Approximate values from a learned model (not calculations)

- trigonal Mg4 O9 Ta2 [P3̄c1], H interstitial (Hᵢ): an ML model of the study of a defect (r2SCAN, against HSE06's band edges) (remark: further charges may be stable) defect's formation energy in mid-gap, under the growth that favours it 0.92 eV
- R3m GeTe(11-20) on Pnma CaSc2O4(101): ML-r2SCAN+rVV10 with HSE06 band edges valence offset (film less substrate) 3.30 eV
- rhombohedral Ag4 Ho1 Mn3 O11 Zn2 [R3m]: ML-r2SCAN+U shear modulus 35.0 GPa
- CsZn4(BiO3)3 [P2/c]: ML-DD-r2SCANH with spin-orbit coupling estimated band gap 4.47 eV
- (110) tetragonal Cd1 O1 Sb2 surface [I4̄2d]: an ML model of the study of adsorption in HSE06+D4 (starting from r2SCAN's structures) adsorption energy of O by HSE06+D4 1.19 eV
- amorphous Hf58Zr25Ti13Al4 oxide: ML-r2SCAN+rVV10 (remark: a learned potential made the glass) density 7.63 g/cm³
- C12H12BIN2O3 [P-1]: ML-hybrid DFT (HSE06) estimated band gap 3.42 eV
- tetragonal Nb40 Si16 Tc1 V7 [P4̄m2]: ML-DFT (r2SCAN) shear modulus 93 GPa